Estimates, from a fitted model

ML-estimated linear coefficient of thermal expansion [ppm/°C]
KCo0.96Fe0.04O2.06 | 17.1
ordered Sr$_{0.5}$Ba$_{1.5}$Si (Pmc2$_1$) | 16.2
SbAlCO$_6$ | 6.9
InHfNdN | 9.6
Cr$_2$ZnLi$_2$O$_8$ | 16.7
NaTaAs2S8 | 19.5
Ni$_{0.69}$Mn$_{0.31}$ | 13.0
Pt$_{0.95}$Ir$_{0.05}$ | 8.7